About these data: all values are estimated by a machine-learned model of the named method and are neither calculated nor measured. Some random noise has been added.

Within the surrogate HSE06 approximation, the pairwise binding energy for W at an interstitial site and an extra W atom between lattice sites side by side in fluorite CaF2 (remark: all defects neutral) takes the value 0.9 eV.
With surrogate HSE06, the defect-pair binding energy (all species neutral, positive for attraction) for Pt on the Te sublattice adjacent to a single Y atom replacing Te in monolayer MoTe2 is 0.8 eV.
What does surrogate HSE06 give for the association energy (energy released on pairing, with all species neutral) of Pd at an interstitial site with Br on the C sublattice as its nearest neighbour in diamond? 1.2 eV.
Result for a vacancy left by a missing O atom in cuprite Cu2O after capturing the Ni_i defect, surrogate HSE06 level, pair stabilization energy (energy saved by combining two neutral defects into a neutral complex): 0.9 eV.
Entry for the product of an adsorbed Ti atom falling into a single W vacancy in monolayer WSe2: surrogate HSE06 pair binding strength (energy by which the neutral pair lies below its separate neutral constituents) = 6.3 eV.
The value we adopt for the surrogate HSE06 binding energy (neutral pair relative to its separate neutral parts, positive if bound) of Ag substituting for Si immediately neighbouring the W_i defect in HfSiO4 (I41/amd) is about 8.9 eV.
For reference, the surrogate HSE06 binding energy for a complex of a vacancy left by a missing Hf atom and the Mo_Hf substitutional defect at nearest-neighbour separation in HfO2 (Pca21) (remark: all defects neutral) is 2.86 eV.
Surrogate HSE06 defect-defect binding energy for the Pd-on-Ti substitution and one Zr atom in an interstitial position on neighbouring sites in SrTiO3 (I4/mcm) (remark: all defects neutral): about 7.17 eV.
Method: surrogate HSE06; property: neutral-pair binding energy (positive when the pair is more stable than its separate neutral parts); structure: a single C interstitial adjacent to the Li interstitial in ZrO2 (P21/c); value: 2.04 eV.
The surrogate HSE06 data give the pairing energy (isolated neutral defects minus neutral pair, positive if bound) for monolayer WS2 with one Li atom adsorbed on the sheet sitting right next to substitutional Li on the W site as about 2.5 eV.
With the surrogate HSE06 functional, the pair binding strength (energy by which the neutral pair lies below its separate neutral constituents) for the 1NN complex of substitutional Bi on the Ga site with one Sc atom in an interstitial position in GaAs works out to 1.0 eV.
In this work, the neutral-state binding energy for a defect pair in GaSb with W on the Ga sublattice next to Cr occupying one Ga site at the surrogate HSE06 level is 0.3 eV.
Q: What is the surrogate HSE06 pair stabilization energy (energy saved by combining two neutral defects into a neutral complex) for a vacancy on the O sublattice and Bi on the O sublattice side by side in rutile TiO2? A: 2.5 eV.
